Estimates, from a fitted model

Columns: ML-estimated bandgap [eV]; ML-estimated shear modulus μ [GPa]
LaOBiTe2 [P4/nmm, tetragonal] | 0.48, 22.6
HfGeO3 | 3.39, 44.7
IrSO3 | 2.96, 46.6
Na2Hg3(GeSe4)2 [Aea2, orthorhombic] | 2.01, 10.9
CaHfSi2O7 | 7.06, 69
K2.8Na0.2Sb | 1.13, 7.1
PbCu2Te2 | 0.48, 18.2
Sn0.3Si0.7Se2 | 1.97, 10.5
GdBi2O4F | 2.67, 41.3
LaBr0.15Cl2.85 | 6.59, 15.7
BPH4ClO4F | 7.48, 9.9
Tm2WTeO8 | 3.57, 49.9
La0.92Nd0.08VO3 [Pnma, orthorhombic] | 1.08, 78
Sc0.99Fe0.01AgO2 | 3.82, 43.4
Fe3(YO3)As | 0.29, 54
NaSb(AsS3)2 | 1.96, 11.6
RuSe2O6 | 1.99, 18.8
Tl4BiTe3 | 0.16, 14.4
Rb2AlGaSe4 | 2.86, 10.5
Na14Nd4O13 | 4.19, 37.0
TbFe0.94Eu0.06O3 [Pnma, orthorhombic] | 2.10, 85
KO7Tl3V2 | 2.86, 14.2
Te0.16Se0.84 | 1.52, 12.5
Al0.83Ga0.17N [P63mc, hexagonal] | 5.41, 124
EuGa0.5Al1.5Se4 | 2.48, 21.2
LiCdVO4 | 3.18, 35.3
V2Hf2O9 [Fdd2, orthorhombic] | 3.14, 47.5
K2NiSi4S10 | 2.60, 12.8
BeGe0.92Si0.08As2 | 1.41, 54
Pb0.98Sn0.02Se0.94Te0.06 [Fm-3m, cubic] | 0.19, 26.1
YZn3P3 | 0.81, 47.7
Ca2RePO6 | 1.94, 47.9